Machine-learning estimates, not calculations

4H-SiC, first-neighbour pair formed by Sc occupying one Si site and interstitial O / ML-estimated HSE06 / energy released by the reaction Sc_Si(0) + O_i(0) → Sc_Si–O_i(0): 1.33 eV